Neural-network predictions for possibly hypothetical materials (not calculations):

| formula | method | remark | n-type Schottky barrier height [eV] |
|---|---|---|---|
| ScGa/InAlAs2(110) contact | ML-r²SCAN with HSE06 band edges | this method failed a lab check | 0.27 |